amorphous Te49Si26Bi25 oxide by ML-r²SCAN+rVV10 (remark: a learned potential made the glass) → E_form -1.64 eV per atom
P-1 CaGe2O5(010) on Fm-3m PaAs(100) by ML-r²SCAN+rVV10 (remark: this method failed a lab check) → ideal work of separation (W_sep) 1.74 J/m2
Al(111)/Mo-terminated MoB2(0001) interface by ML-r²SCAN+rVV10 (remark: this method failed a lab check) → separation work 4.08 J/m2
monolayer HfSe2 on Pt(111) by ML-r²SCAN+rVV10 → unrelaxed work of separation W_sep 1.07 J/m2
NaTlRe2O8 (Fdd2) by ML-r2SCAN → ε(0) 7.7
YGdCO (P63mc), (10-10) surface, from the bulk band edges by ML-HSE06 → ionization potential 3.28 eV
F12O9Pb3S2Se (P-1, no. 2) by ML-r2SCAN → shear modulus μ 8.2 GPa
Ba12MgZn5 (Immm, no. 71) by ML-r2SCAN → bare plasma frequency ω_pl 1.47 eV
BaCsInP2 (P4/nbm, no. 125), neutral point defect V_P, at the P-rich extreme by ML-r²SCAN+rVV10 → E_f 2.15 eV
F8H4O6PoU3 (R-3c, no. 167) by ML-r²SCAN+rVV10 → hole mass 15.5 m_e
LiLaPd6B (I4/mmm) by ML-r2SCAN → predicted bandgap 0.00 eV
Fe6In4Mg9Mn12Pt12 (Pmmm, no. 47) by ML-r2SCAN → heat of formation -0.47 eV per atom
CdGeSe4Tl2 (I-42m, no. 121) by ML-HSE06 with spin-orbit coupling where it matters, over all directions → average electron effective mass 0.39 m_e
Au4ClP (P-1, no. 2), (011) slab by ML-RPBE → adsorption energy of OH calculated with the RPBE functional 0.39 eV
crystalline Ti3Nb on amorphous Al2O3 by ML-r2SCAN (remark: a learned potential made the glass) → unrelaxed work of separation 4.22 J/m2
AlBiCaF8 (P-1, no. 2) by ML-r²SCAN+U → compression modulus 48.0 GPa
CsGeScSe3 (P21/m, no. 11) by ML-DD-RSH-CAM with spin-orbit coupling → predicted bandgap 1.72 eV
a-HfN (42.9 at.% Hf and 57.1 at.% N) by ML-r²SCAN with HSE06's shift (remark: a learned potential made the glass; this method failed a lab check) → predicted band gap energy by the Tauc method 2.80 eV
K2Mo3O12Ti (C2, no. 5) by ML-r2SCAN → high-frequency dielectric constant ε_∞ (r2SCAN) 3.41
amorphous silicon aluminum lanthanum titanium oxide (Al/(Si+Al+La+Ti) = 0.24, La/(Si+Al+La+Ti) = 0.17, Ti/(Si+Al+La+Ti) = 0.09) by ML-r2SCAN (remark: a learned potential made the glass) → total dielectric constant (electronic + ionic) 8.8
N4Zr3 (Cmcm, no. 63) by ML-HSE06 → predicted bandgap 0.89 eV
Al3GeNi4 (P21, no. 4), (100) slab by ML-RPBE → DFT (RPBE) adsorption energy for C* 3.20 eV
Fm-3m LiI(110)/Fm-3m GeTe(110), coincidence cell 2 by ML-r²SCAN+rVV10 with HSE06 band edges → E_v(LiI) - E_v(GeTe) -1.90 eV
Tb deposited on GaAs(001) by ML-r2SCAN → specific interfacial energy -3.69 J/m2
NbInB (Cmcm), neutral In vacancy, In-rich by ML-r2SCAN → E_f 0.62 eV
amorphous Y47Nb41Ti12 oxide by ML-r²SCAN with HSE06's shift (remark: a learned potential made the glass; this method failed a lab check) → predicted band gap energy by the Tauc method 4.42 eV
AgLu/amorphous Al2O3 by ML-r2SCAN (remark: a learned potential made the glass) → unrelaxed work of separation 2.96 J/m2
a-SiAlMgSrON (17.4 at.% Si, 9.6 at.% Al, 9.6 at.% Mg, 5 at.% Sr, 48 at.% O and 10.5 at.% N) by ML-r²SCAN+rVV10 (remark: a learned potential made the glass) → E_form -2.73 eV per atom
Hf5Tl3C (P63/mcm), (10-11) surface by ML-PBEsol → vacuum work function 3.86 eV
AlRh2Th (Fm-3m, no. 225) by ML-PBEsol → predicted bandgap 0.00 eV
Cu4ScSn (F-43m, no. 216), (111) slab by ML-RPBE → DFT (RPBE) adsorption energy for H* -0.46 eV
ML WSi2N4 supported on graphite by ML-r²SCAN+rVV10 with HSE06 band edges (remark: this method failed a lab check) → Schottky barrier Φ_n 1.62 eV